At the ML-r²SCAN+rVV10 with HSE06 band edges level, the ScS(100)/hexagonal CdSe(11-20) interface (remark: this method failed a lab check) shows an electron Schottky barrier of -0.29 eV.

According to ML-r²SCAN+rVV10 with HSE06 band edges, the Nb3Pt(110)/CuBr(110) interface (remark: this method failed a lab check) has an electron Schottky barrier of 1.07 eV.

At the ML-r²SCAN+rVV10 with HSE06 band edges level, the Nb2Se(100)/Al2Ge2O7(11-1) interface (remark: this method failed a lab check) shows an electron Schottky barrier of 0.93 eV.

At the ML-r²SCAN+rVV10 with HSE06 band edges level, the MgB2(10-11)/NaCl(100) interface, coincidence cell 2 (remark: this method failed a lab check) shows an electron Schottky barrier of 1.79 eV.

According to ML-r²SCAN+rVV10 with HSE06 band edges, the Ni2Ge(101)/hexagonal GaN(10-10) interface (remark: this method failed a lab check) has an electron Schottky barrier of 1.36 eV.

According to ML-r²SCAN+rVV10 with HSE06 band edges, the hexagonal NbN(10-10)/Zr3GeO8(001) interface (remark: this method failed a lab check) has an electron Schottky barrier of 2.46 eV.

According to ML-r²SCAN+rVV10 with HSE06 band edges, the Pt5Se4(001)/LaVO4(001) interface, coincidence cell 3 (remark: this method failed a lab check) has an electron Schottky barrier of 1.63 eV.

At the ML-r²SCAN+rVV10 with HSE06 band edges level, the Sc2C(0001)/BeO(10-10) interface (remark: this method failed a lab check) shows an electron Schottky barrier of 4.26 eV.

At the ML-r²SCAN+rVV10 with HSE06 band edges level, Fddd TiSi2(010) on R-3m Sb2Te2Se(0001) (remark: this method failed a lab check) shows an electron Schottky barrier of -0.23 eV.

At the ML-r²SCAN+rVV10 with HSE06 band edges level, the Y2C(0001)/MgSiAs2(100) interface (remark: this method failed a lab check) shows an electron Schottky barrier of 0.60 eV.

According to ML-r²SCAN+rVV10 with HSE06 band edges, P4/mmm MnPt(110) on P-3m1 Pd3P2S8(0001) (remark: this method failed a lab check) has an electron Schottky barrier of 0.79 eV.

At the ML-r²SCAN+rVV10 with HSE06 band edges level, the ZrN(100)/hexagonal CdSe(10-10) interface (remark: this method failed a lab check) shows an electron Schottky barrier of -0.17 eV.

At the ML-r²SCAN+rVV10 with HSE06 band edges level, the Ir3Si4(100)/NiCl2(0001) interface (remark: this method failed a lab check) shows an electron Schottky barrier of 1.19 eV.

At the ML-r²SCAN+rVV10 with HSE06 band edges level, the In(001)/LiI(100) interface (remark: this method failed a lab check) shows an electron Schottky barrier of 2.67 eV.

At the ML-r²SCAN+rVV10 with HSE06 band edges level, Pm-3m ScAl3(100) on F-43m TiNiSn(110) (remark: this method failed a lab check) shows an electron Schottky barrier of 0.00 eV.

According to ML-r²SCAN+rVV10 with HSE06 band edges, the FeCo(110)/Cu3TaS4(110) interface (remark: this method failed a lab check) has an electron Schottky barrier of 1.22 eV.